# Estimates from a network trained on simulations

At the ML-r²SCAN level, amorphous La63Hf37 oxide (remark: a learned potential made the glass) shows a static dielectric constant of 23.5.

According to ML-r²SCAN, amorphous Si50B18Al17Ti15 oxide (remark: a learned potential made the glass) has a static dielectric constant of 5.31.

According to ML-r²SCAN, non-crystalline Al-Sn-O (cation ratio Al:Sn = 52:48) (remark: a learned potential made the glass) has a static dielectric constant of 11.9.

At the ML-r²SCAN level, non-crystalline Nb-Si-Ge-O (cation ratio Nb:Si:Ge = 68:24:8) (remark: a learned potential made the glass) shows a static dielectric constant of 14.1.

According to ML-r²SCAN, non-crystalline Te-W-O (cation ratio Te:W = 68:32) (remark: a learned potential made the glass) has a static dielectric constant of 23.9.

At the ML-r²SCAN level, non-crystalline titanium-germanium-selenium (14 at.% Ti, 14 at.% Ge and 72 at.% Se) (remark: a learned potential made the glass) shows a static dielectric constant of 10.4.

At the ML-r²SCAN level, non-crystalline Ta₂₆.₁Mg₁₁.₂O₃₅.₁N₂₇.₆ (remark: a learned potential made the glass) shows a static dielectric constant of 21.5.

According to ML-r²SCAN, non-crystalline Si₃₃.₃Zr₂.₁O₅₂.₃N₁₂.₃ (remark: a learned potential made the glass) has a static dielectric constant of 5.12.